Surrogate-model predictions

* 4H-silicon carbide, vanadium substitutional on Si next to an Au substitutional on Si: ML-predicted HSE06 binding energy (positive if they attract) (Au_Si(-2) + vanadium_Si(0) → Au_Si–vanadium_Si(-2)) 0.68 eV
* GaN (gallium nitride), nearest-neighbor N_i–W_Ga pair: ML-predicted HSE06 binding energy (positive if they attract) (W_Ga(+1) + N_i(+1) → W_Ga–N_i(+2)) 1.5 eV
* zinc-blende Si0.5Ge0.5, nearest-neighbor Sn_Ge–O_Ge pair, alloy with ordered site occupancy: ML-predicted HSE06 binding energy (positive if they attract) (between neutral defects) 0.48 eV
* AlN (aluminum nitride), nearest-neighbor N_i–C_N pair: ML-predicted HSE06 binding energy (positive if they attract) (C_N(+1) + N_i(+1) → C_N–N_i(+2)) 3.13 eV
* Si (silicon), nearest-neighbor Co_i–C_i pair: surrogate HSE06 binding energy (positive if they attract) (between neutral defects) 1.56 eV
* cubic boron arsenide [F-43m, No. 216], nearest-neighbor N_i–F_As pair: ML-predicted HSE06 binding energy (positive if they attract) (Fermi level at the conduction band's bottom) 1.64 eV
* 2H-molybdenum disulfide, vanadium in an interstitial position next to H in an interstitial position: surrogate HSE06 binding energy (positive if they attract) (H_i(-1) + vanadium_i(+1) → H_i–vanadium_i(0)) 1.56 eV
* ordered Hf0.5Zr0.5O2 [Pc, No. 7], nearest-neighbor F_i–La_Hf pair, alloy with ordered site occupancy: ML-predicted HSE06 binding energy (positive if they attract) (Fermi level at the host's own trapped hole's level) 1.13 eV
* alpha-quartz silica [P3221, No. 154], nearest-neighbor Mg_Si–Lu_Si pair: ML-predicted HSE06 binding energy (positive if they attract) (Lu_Si(-1) + Mg_Si(0) → Lu_Si–Mg_Si(-1)) 2.32 eV
* GaAs (gallium arsenide), nearest-neighbor Sb_Ga–C_As pair: surrogate HSE06 binding energy (positive if they attract) (between neutral defects) 2.1 eV
* β-silicon nitride [P63/m, No. 176], nearest-neighbor Ti_Si–S_N pair: ML-HSE06 binding energy (positive if they attract) (S_N(+1) + Ti_Si(-1) → S_N–Ti_Si(0)) 1.27 eV
* alpha-Al2O3 [R-3c], Y on Al's site next to interstitial H: ML-predicted HSE06 binding energy (positive if they attract) (between neutral defects) 0.13 eV
* β-gallium oxide, nearest-neighbor Co_i–V_O pair: ML-predicted HSE06 binding energy (positive if they attract) (v_O(0) + Co_i(+1) → v_O–Co_i(+1)) 0.36 eV
* CdTe (cadmium telluride), nearest-neighbor N_i–Br_Te pair: estimated HSE06 binding energy (positive if they attract) (Br_Te(+1) + N_i(-1) → Br_Te–N_i(0)) 0.81 eV
* bixbyite In2O3 [Ia-3], Mg on In's site next to Sc on In's site: ML-estimated HSE06 binding energy (positive if they attract) (Fermi level at the conduction band's bottom) 0.01 eV
* HfO2 (hafnium oxide) [Pca21, No. 29], nearest-neighbor Ti_Hf–Ta_Hf pair: estimated HSE06 binding energy (positive if they attract) (Ta_Hf(+1) + Ti_Hf(+2) → Ta_Hf–Ti_Hf(+3)) -0.09 eV
* GaP (gallium phosphide), nearest-neighbor P_i–Al_Ga pair: estimated HSE06 binding energy (positive if they attract) (between neutral defects) 0.29 eV
* BN (boron nitride) [F-43m, No. 216], nearest-neighbor Co_i–C_N pair: ML-HSE06 binding energy (positive if they attract) (between neutral defects) 5.3 eV
* 2H-tungsten diselenide, nearest-neighbor Ga_W–Ba_W pair: ML-HSE06 binding energy (positive if they attract) (between neutral defects) 1.44 eV
* Ge (germanium), nearest-neighbor Mn_i–Ga_Ge pair: ML-predicted HSE06 binding energy (positive if they attract) (Ga_Ge(-1) + Mn_i(+1) → Ga_Ge–Mn_i(0)) 0.54 eV
* CuAu-I ordered In0.5Ga0.5As [P-4m2, No. 115], nearest-neighbor Zr_In–Cl_As pair, alloy with ordered site occupancy: ML-predicted HSE06 binding energy (positive if they attract) (Fermi level at the valence band's top) -0.54 eV
* m-zirconia, nearest-neighbor Sr_Zr–Fe_Zr pair: surrogate HSE06 binding energy (positive if they attract) (Fe_Zr(-2) + Sr_Zr(-2) → Fe_Zr–Sr_Zr(-4)) -0.55 eV
* A-type lanthanum oxide, nearest-neighbor F_i–Sn_La pair: surrogate HSE06 binding energy (positive if they attract) (Sn_La(-1) + F_i(-1) → Sn_La–F_i(-2)) 0.25 eV
* wurtzite beryllium oxide [P63mc, No. 186], nearest-neighbor Ti_Be–Ti_Be pair: ML-predicted HSE06 binding energy (positive if they attract) (Ti_Be(-2) + Ti_Be(0) → Ti_Be–Ti_Be(-2)) 1.85 eV
* anatase TiO2 [I41/amd], La on Ti's site next to interstitial Cl: ML-estimated HSE06 binding energy (positive if they attract) (La_Ti(+1) + Cl_i(+1) → La_Ti–Cl_i(+2)) 0.42 eV
* InGaZnO4 (IGZO) [P2/m, No. 10], nearest-neighbor Na_Zn–Hf_Ga pair, alloy with ordered site occupancy: ML-HSE06 binding energy (positive if they attract) (Hf_Ga(+1) + Na_Zn(-1) → Hf_Ga–Na_Zn(0)) 0.47 eV
* C [Fd-3m], Si on C's site next to interstitial Cl: ML-estimated HSE06 binding energy (positive if they attract) (Fermi level at the conduction band's bottom) 0.58 eV
* rutile SnO2 [P42/mnm], Nb on Sn's site next to Ta on Sn's site: ML-HSE06 binding energy (positive if they attract) (Fermi level at the conduction band's bottom) -0.22 eV
* rutile GeO2 [P42/mnm], interstitial Cu next to interstitial Cu: ML-predicted HSE06 binding energy (positive if they attract) (Cu_i(+2) + Cu_i(+2) → Cu_i–Cu_i(+4)) -0.98 eV
* zircon-type hafnium silicate, nearest-neighbor Na_Hf–B_Si pair: ML-estimated HSE06 binding energy (positive if they attract) (B_Si(+1) + Na_Hf(0) → B_Si–Na_Hf(+1)) 1.25 eV
* ZnO (zinc oxide), nearest-neighbor N_i–Si_Zn pair: surrogate HSE06 binding energy (positive if they attract) (Si_Zn(+2) + N_i(0) → Si_Zn–N_i(+2)) 0.38 eV
* ZrSiO4 [I41/amd], C on O's site next to Cl on O's site: estimated HSE06 binding energy (positive if they attract) (C_O(+4) + Cl_O(+1) → C_O–Cl_O(+5)) -0.85 eV